Machine-learning estimates, not calculations

Formula, Theory, Remark, Work of separation [J/m²]
α-W(110)/Ge2ON2(110), ML-estimated r2SCAN+rVV10, this method failed a lab check: work of separation, 2.67